# Predictions of a model fitted to DFT for real and hypothetical materials (not calculations)

Calculations on a film of Li (110) on ZrO2 (100) (polar orthorhombic hafnia structure) with ML-r2SCAN+rVV10 (remark: this method failed a lab check) yield a work of separation of 1.6 J/m².